Estimates for ideal, clean interfaces

Crystal & Method & Remark & W$_{sep}$ [J/m2] \\
\hline
I4/mmm TiGa3(101) on I4/mmm NbGa3(001) & ML-r²SCAN+rVV10 & - & 2.7 \\
R-3m KBiS2(10-14) on F-43m ScNiSb(110) & ML-r²SCAN+rVV10 & - & 1.1 \\
Cmcm LaRh(010) on Pm-3m VRh3(110) & ML-r²SCAN+rVV10 & - & 3.2 \\
monoclinic Pt$_3$Si(10$\bar{1}$) deposited on rhombohedral LiRhO$_2$(10$\bar{1}$4) & ML-r²SCAN+rVV10 & this method failed a lab check: work of separation & 2.2 \\